Surrogate-model predictions for real and hypothetical materials:

| Compound | Space group | System | Theory | Result |
|---|---|---|---|---|
| Nb1 Se2 Te1 | #10 | - | ML-r²SCAN+rVV10 | 13 component of the elastic stiffness tensor in Voigt notation 15 GPa |
| Sc2Ir4ZnSi3 | P-4m2 | - | ML-DFT (r2SCAN) | K/μ 4.30 |
| Co1 O4 P1 Tl1(0 0 1) surface | #4 | from the bulk band edges | ML-hybrid DFT (HSE06) | E_vac − E_CBM 2.01 eV |
| Sb1 Sc2 U2 | #139 | - | ML-DFT (r2SCAN) | spin polarisation at the Fermi level 16 % |
| Cl6 Pt1 Sb2 | #146 | - | ML-r²SCAN+rVV10 shifted to the HSE06 gap | predicted E_onset − E_g 0.106 eV |
| Bi1 Li1 S2 | #62 | at a temperature of 300 K | ML-r²SCAN+rVV10 | frequency at 50% cumulative lattice thermal conductivity 31.4 cm-1 |
| CrGaN2 | R-3m | - | ML-r²SCAN+rVV10 | max. atomic moment 2.38 μB |
| Mg2 Mn1 O6 Pt1 | #225 | - | ML-DFT (r2SCAN) | formation energy with SOC -1.83 eV atom⁻¹ |